According to ML-r²SCAN, TiGe7S8O8 in P4/mcc, no. 124 (at a temperature of 300 K) has a lattice contribution to thermal conductivity in the isotopically pure limit of 5.6 W/(m·K).